Machine-learning estimates, not calculations

ML-predicted r2SCAN+rVV10 gives Mo3Ge(110) on top of Lu(10-11) a work of separation of 3.84 J/m². ML-predicted r2SCAN+rVV10 predicts that P63/mmc Co(0001) on Fm-3m PtSn2(110) has a work of separation of 2.63 J/m². ML-predicted r2SCAN+rVV10 gives CuAu3(100) on top of Ca2PI(10-14) (remark: this method failed a lab check: work of separation) a work of separation of 1.29 J/m². ML-predicted r2SCAN+rVV10 gives LaCd(110) on top of LaSF(101) (remark: this method failed a lab check: work of separation) a work of separation of 1.21 J/m². ML-predicted r2SCAN+rVV10 gives Fdd2 Y3Ge5(001) on Fm-3m Co2MnSn(100) a work of separation of 3.94 J/m². ML-predicted r2SCAN+rVV10 predicts that P4/mbm Ta3B2(111) on C2/m MgMoO4(110) (remark: this method failed a lab check: work of separation) has a work of separation of 1.88 J/m². ML-predicted r2SCAN+rVV10 predicts that Cmcm TiSi2(010) on P63/mcm Nb5N6(10-10) has a work of separation of 4.34 J/m². ML-predicted r2SCAN+rVV10 predicts that Au(100) on top of CrSi2(10-10) (remark: this method failed a lab check: work of separation) has a work of separation of 2.75 J/m². ML-predicted r2SCAN+rVV10 predicts that PtGe2(110) on top of SrCuAs(0001) (remark: this method failed a lab check: work of separation) has a work of separation of 1.03 J/m². ML-predicted r2SCAN+rVV10 predicts that LaCu2(10-11) on top of KNdS2(0001) (remark: this method failed a lab check: work of separation) has a work of separation of 0.41 J/m². ML-predicted r2SCAN+rVV10 gives Ta2GaC(0001) on top of YSi(001) a work of separation of 3.17 J/m². ML-predicted r2SCAN+rVV10 predicts that Sb(0001) on top of RbN3(100) (remark: this method failed a lab check: work of separation) has a work of separation of 0.22 J/m². ML-predicted r2SCAN+rVV10 gives NbTe2(10-1) on top of MgTe2(100) (remark: this method failed a lab check: work of separation) a work of separation of 0.24 J/m². ML-predicted r2SCAN+rVV10 gives TbAs(100) on top of Y2C3(100) a work of separation of 1.48 J/m². ML-predicted r2SCAN+rVV10 gives TaRu(101) on top of Re(10-10) a work of separation of 5.29 J/m². ML-predicted r2SCAN+rVV10 predicts that Ta5Si3(211) on top of Li2Se(111) (remark: this method failed a lab check: work of separation) has a work of separation of 0.86 J/m². ML-predicted r2SCAN+rVV10 predicts that the CaWO4(001)/La(001) interface (remark: this method failed a lab check: a work of adhesion's change between two substrates) has a work of separation of 1.17 J/m². ML-predicted r2SCAN+rVV10 predicts that FePd(101) on top of V3B2(100) has a work of separation of 4.37 J/m². ML-predicted r2SCAN+rVV10 predicts that Cmc21 Cs2S3(110) on Fm-3m Li2S(111) has a work of separation of 0.23 J/m². ML-predicted r2SCAN+rVV10 gives MoB(001) on top of Zr2N2S(0001) (remark: this method failed a lab check: work of separation) a work of separation of 2.57 J/m². ML-predicted r2SCAN+rVV10 gives I4/mcm BaTe2(101) on P-4m2 AlGaAs2(001) [zincblende (100)] a work of separation of 0.78 J/m². ML-predicted r2SCAN+rVV10 gives YGe(010) on top of Au(100) a work of separation of 2.76 J/m². ML-predicted r2SCAN+rVV10 gives CuTe(001) on top of Ti3AlC2(0001) a work of separation of 2.39 J/m². ML-predicted r2SCAN+rVV10 predicts that F-43m HoAuSn(110) on Fm-3m NaCl(100) has a work of separation of 0.47 J/m². ML-predicted r2SCAN+rVV10 gives TaB2(10-11) on top of BaO2(110) (remark: this method failed a lab check: work of separation) a work of separation of 1.1 J/m². ML-predicted r2SCAN+rVV10 predicts that hexagonal La(0001) on top of Ta3B2(110) has a work of separation of 3.28 J/m². ML-predicted r2SCAN+rVV10 predicts that the Hf-ended SrHfO3(010)/Ba(110) interface (remark: this method failed a lab check: a work of adhesion's change between two substrates) has a work of separation of 1.34 J/m². ML-predicted r2SCAN+rVV10 gives LiNbO2(0001) on top of KI(110) a work of separation of 0.45 J/m². ML-predicted r2SCAN+rVV10 predicts that the VN(110)/CoAl(110) interface (remark: this method has passed no lab check, and failed one on pairs that react) has a work of separation of 3.58 J/m². ML-predicted r2SCAN+rVV10 predicts that R-3m PdCoO2(01-12) on F-43m TiNiSn(110) (remark: this method failed a lab check: work of separation) has a work of separation of 3.37 J/m². ML-predicted r2SCAN+rVV10 gives ZrRh3(111) on top of HoRh(111) a work of separation of 3.61 J/m². ML-predicted r2SCAN+rVV10 gives Cr(110) on HfC(001) (rock salt structure) (remark: this method has passed no lab check, and failed one on pairs that react) a work of separation of 3.19 J/m².